Estimated by a model fitted to DFT

Q: What does ML-r²SCAN+rVV10 give for Cmcm ScGe(001) on Pm-3m BaNbO3(100)?
A: The work of separation is 1.6 J/m².

Task: estimate the ML-r²SCAN+rVV10 result for F-43m InAs(100) on P42/mnm MgH2(110).
Answer: work of separation 0.6 J/m²

Q: What does ML-r²SCAN+rVV10 give for Re(0001) bonded to polar orthorhombic hafnia-structured HfO$_2$(110) (remark: this method failed a lab check: a work of adhesion's change between two substrates)?
A: The work of separation is 1.9 J/m².

Q: What does ML-r²SCAN+rVV10 give for the Y$_3$Ge$_4$(001)/hexagonal GaN(11$\bar{2}$0) interface (remark: this method failed a lab check: work of separation)?
A: The work of separation is 1.8 J/m².